Estimates, from a fitted model

Columns: ML-estimated bulk modulus [GPa]; ML-estimated thermal conductivity λ [W/(m K)]; ML-estimated Young's modulus [GPa]; ML-estimated mean atomic volume [Å³ per atom]
TiCoSb0.88Sn0.12 138, 13.4, 190, 16.92
Sc2Ir2O7 222, 6.7, 224, 10.87
CoN2 230, 40.2, 346, 8.20
Dy2FeC4 155, 6.0, 181, 12.93
BaS2O5 27.9, 1.79, 33.7, 16.04
NaBrO2 (P42/ncm, No. 138) 24.7, 1.65, 31.3, 16.52
KAl(SeO3)2 38.8, 2.14, 67, 14.29
AgF7FeMg2 (Fd-3m, No. 227) 93, 2.01, 91, 12.16
PAs2 33.6, 8.7, 62, 21.3
AgBi (P4/mmm, No. 123) 52, 22.5, 35.4, 24.4
K2Be(CO3)2 33.0, 1.95, 46.4, 13.52
Ba2YCu4O7.68Zr0.32 106, 2.48, 116, 13.80
MgMoF6 (R-3, No. 148) 20.9, 3.94, 56, 13.47
KMo3HO10 36.5, 2.05, 48.6, 13.91
NaMg2 22.5, 62, 28.8, 27.2
KSrH3 23.5, 3.78, 40.8, 19.03